Every entry in this file is a machine-learned estimate of what the listed functional would return, not a calculated or measured result. Some random noise has been added.

Here the association energy (energy released on pairing, with all species neutral) for the nearest-neighbour configuration of the C interstitial and one Au atom in place of a host La atom in rhombohedral LaAlO3 is given by estimated HSE06 as about 3.6 eV.
Applied to Cl substituting for Se adjacent to F substituting for Se in bulk 2H-WSe2, estimated HSE06 gives the neutral binding energy (referenced to the two isolated neutral defects, positive if pairing is favoured) as 0.51 eV.
The binding energy (separated minus paired, all defects neutral) obtained with estimated HSE06 for the nearest-neighbour configuration of substitutional Ga on the B site and C occupying one N site in cubic BN is about 0.9 eV.
The value we adopt for the estimated HSE06 neutral-pair binding energy of the nearest-neighbour pair of an interstitial C atom and one Ta atom in place of a host Sr atom in tetragonal SrTiO3 is 4.4 eV.
Density functional theory with estimated HSE06 puts the pairwise binding energy for a pair of adjacent defects in BAs (F-43m) comprising a vacancy on the As sublattice and Sb at a site normally held by B (remark: all defects neutral) at 5.29 eV.
